At the ML-DFT (r2SCAN) level, amorphous Si0.59Sr0.32Ta0.09O1.72 (remark: a learned potential made the glass) shows a formation energy of -3.07 eV/atom.

At the ML-r2SCAN+U level, trigonal SrCrAsO6 (P312) shows a hole mass of 4.7 m_e.

At the ML-DFT (r2SCAN) level, cubic YTaF8 (Pm-3m) shows a hole mass of 6.0 m_e.

At the ML-r2SCAN+rVV10 with HSE06 band edges level, Ti3Ge (110) (I-4) deposited on PbF2 (110) (Fm-3m) (remark: this method failed a lab check) shows an electron barrier of 1.72 eV.

At the ML-hybrid DFT (HSE06) level, Cl_S in monoclinic C18H6S3 (P21) (remark: further charges may be stable) shows a transition level above valence band (+1/0) of 0.67 eV.

According to ML-r2SCAN+rVV10, bilayer SbNi2Te2 (remark: this method failed a lab check) has a work of separation of 0.421 J/m².

According to ML-r2SCAN0, monoclinic RbKTl2O2 (Cm) has an energy of formation of -1.04 eV per atom.

According to ML-DFT (r2SCAN), tetragonal Ba2NiAl4Ge2 (I4/mmm) has an estimated band gap of 0.00 eV.

At the ML-r2SCAN with HSE06 band edges level, ZrMo2 deposited on GaSb (110) (remark: this method failed a lab check) shows an electron barrier of 0.27 eV.

At the ML-DFT (r2SCAN) level, NbB2 on β-Ga2O3(001) shows an interface energy of 1.58 J/m².

At the ML-r2SCAN on a learned potential's paths level, In vacancy diffusion in monoclinic ScIn5Al6O18 (Cm) (ion charge: 2, path: the easiest) shows a migration barrier of 1.95 eV.

At the ML-r2SCAN with HSE06 band edges level, VSb2 deposited on InP (110) (remark: this method failed a lab check) shows an electron barrier of 0.40 eV.

At the ML-DFT (r2SCAN) level, a (021) slab of orthorhombic SrLaZn3 (Cmcm) shows a work function of 2.87 eV.

At the ML-r2SCAN+rVV10 level, the 1L MoSi2N4/TaC (100) interface shows a unrelaxed work of separation of 0.48 J/m².

At the ML-r2SCAN+rVV10 with HSE06 band edges level, P21/c HfO2(10-1) on Pnma Sb2Se3(100) shows a valence offset (film less substrate) of -2.09 eV.

According to ML-DFT (r2SCAN), a (20-21) slab of hexagonal TbBeGe (P63/mmc) has a surface energy of 1.59 J/m².